A fitted model's guesses (not simulated directly)

ML-r2SCAN+rVV10 with HSE06 band edges gives P-6m2 TaN(10-11) on Fm-3m Cs2ZrCl6(110) (remark: this method failed a lab check) an E_c − E_F at the interface of 0.45 eV.
ML-r2SCAN+rVV10 with HSE06 band edges gives a hexagonal Co (0001) contact on orthorhombic Cu₂ZnSiS₄ (110) (remark: this method failed a lab check) an E_c − E_F at the interface of 1.47 eV.
ML-r2SCAN+rVV10 with HSE06 band edges gives a cubic Ag (100) contact on monoclinic Nb₂O₅ (100) (remark: this method failed a lab check) an E_c − E_F at the interface of 0.10 eV.
ML-r2SCAN+rVV10 with HSE06 band edges predicts that I4/mcm CuAl2(211) on I-42d AgGaTe2(101) (remark: this method failed a lab check) has an E_c − E_F at the interface of 0.44 eV.
ML-r2SCAN+rVV10 with HSE06 band edges predicts that a cubic ScRh₃ (100) contact on hexagonal BN (0001) (remark: this method failed a lab check) has an E_c − E_F at the interface of 2.41 eV.
ML-r2SCAN+rVV10 with HSE06 band edges predicts that a cubic Na (110) contact on cubic CeO₂ (110) (remark: this method failed a lab check) has an E_c − E_F at the interface of 0.77 eV.
ML-r2SCAN+rVV10 with HSE06 band edges predicts that a hexagonal TaB₂ (0001) contact on cubic PbS (111) (remark: this method failed a lab check) has an E_c − E_F at the interface of 0.07 eV.
ML-r2SCAN+rVV10 with HSE06 band edges gives Pm-3m Ti3AlC(100) on 4H SiC(11-20) (remark: this method failed a lab check) an E_c − E_F at the interface of 1.36 eV.